Approximate values from a learned model for possibly hypothetical materials:

Calculations on the a-In$_{0.6}$Sc$_{0.4}$O$_{1.5}$/4H-SiC interface with ML-r2SCAN with hybrid band edges (remark: a learned potential made the glass; this method failed a lab check) yield a conduction-edge offset (barrier for electrons) of -1.54 eV.

With ML-r2SCAN+rVV10, we obtain for Na$_2$LiTl$_3$I$_6$ (sodium lithium thallium iodide) [Pmmn] a bulk modulus B of 17.3 GPa.

With ML-r2SCAN meta-GGA, we obtain for the (1 0 0) face of Ca$_3$CrN$_4$ (calcium chromium nitride) [Pmn2$_1$] a surface formation energy of 0.92 J/m2.

With ML-HSE06 hybrid DFT, we obtain for C on N's site in Ba2Si5N8 [Pmn21] (remark: further charges may be stable) an acceptor ionization energy (0/−1) of 1.42 eV.

With ML-r2SCAN meta-GGA, we obtain for CaGeWO$_6$ [Pna2$_1$] a predicted band gap E$_g$ of 3.32 eV.

With ML-r2SCAN meta-GGA, we obtain for CaAmF$_6$ (calcium americium fluoride) [P321] a rigidity modulus of 28.3 GPa.

Calculations on intermetallic Ba$_2$NiAgAu$_6$ [Fm-3m] with ML-r2SCAN meta-GGA yield a predicted band gap E$_g$ of 0.00 eV.

With ML-r2SCAN meta-GGA, we obtain for WRe$_4$C$_2$N [P-6m2] an electron-phonon resistivity at 300 K of 16.5 μΩ cm.

Calculations on amorphous Si53Al31Ta16 oxynitride with 37% N with ML-HSE06 hybrid DFT (remark: a learned potential made the glass) yield a predicted bandgap energy with band tails included of 3.65 eV.

With ML-r2SCAN+rVV10, we obtain for C$_6$H$_6$ClO$_6$PZn [P-1] an electron effective mass of 7.4 m_0.

With ML-r2SCAN+rVV10, we obtain for K$_2$InO$_4$ (potassium indium oxide) [I4/mmm] a bulk modulus B of 57 GPa.

Calculations on intermetallic Y$_3$Ni$_2$Zn$_9$ [Immm] with ML-r2SCAN meta-GGA yield a predicted band gap E$_g$ of 0.00 eV.

With ML-r2SCAN+rVV10, we obtain for the Zr(0001)/Ta$_2$C(01−11) interface (remark: this method failed a lab check) a separation work of 4.10 J/m2.

Calculations on the FeAl$_6$(001) (Cmcm)/MgRh$_2$O$_4$(100) (Fd-3m) interface with ML-r2SCAN+rVV10 (remark: this method failed a lab check) yield an ideal work of separation (W$_{sep}$) of 5.80 J/m2.

With ML-r2SCAN+rVV10, we obtain for SrAg2TeSe [P3m1] a hole effective mass of 0.59 m_0.

With ML-r2SCAN meta-GGA, we obtain for KLi$_3$Be$_4$Hg$_3$As$_6$ [P-1] (evaluated at temperature T = 300 K) an isotopically pure lattice thermal conductivity of 1.08 W m-1 K-1.